Rough figures, taken from calculations and perturbed at random

monoclinic HfO2 in P21/c, Ba_Hf-N_O complex / approximate HSE06 (remark: the host may rearrange around Ba_Hf(0)) / energy released by the reaction Ba_Hf(0) + N_O(+2) → Ba_Hf–N_O(+2) 2.75 eV